compound, space group, case, theory, remark, result
ZrTiCuZn intermetallic, P4mm, "neutral zirconium vacancy, Zr-rich chemical potentials", ML-r²SCAN, -, E_f 2.1 eV
"crystalline Al3Hf in contact with a-HfSiO4, interfacial oxygen 7 nm⁻²", -, -, ML-r²SCAN, a learned potential made the glass; this method failed a lab check, gate electrode EWF 3.7 eV
NbVCoPt intermetallic, Pmmm, -, ML-r²SCAN, without LO-TO splitting, ω_max(Γ) 255 1/cm
Nb3Sn/ZnO(0001) contact, -, -, ML-r²SCAN, -, interface energy -1.5 J/m²
MgTa2N4, Fd-3m, "neutral N vacancy, N-rich", ML-r²SCAN, -, E_f 2.6 eV
SrMoO4, I41/amd, -, ML-r²SCAN, -, electron effective mass m* 1.3 m_e
CRu2S6Se, C2/c, -, ML-r²SCAN, -, electronic contribution to the dielectric constant 11
MnRuRh4 intermetallic, P4/mmm, -, ML-r²SCAN, -, estimated E_gap 0.0 eV
ZnTe–AlAs1−xPx (x = 0.4375) heterointerface on a (001) InP substrate, -, -, ML-HSE06 with spin–orbit coupling, this method failed a lab check, conduction band offset (second layer relative to the first layer) -0.9 eV
F12In2Nb2O4S, P-1, -, ML-HSE, -, estimated E_gap 5.0 eV
Pt5Ga3 on 3C-SiC(110), -, -, ML-r2SCAN with HSE06 band edges, this method failed a lab check, Schottky barrier Φ_n 0.7 eV
ZnS0.0625Se0.8125Te0.125–ZnS heterointerface on a (110) AlAs0.625P0.375 substrate, -, -, ML-HSE06 with spin–orbit coupling, this method failed a lab check, conduction band offset (second layer relative to the first layer) 0.0 eV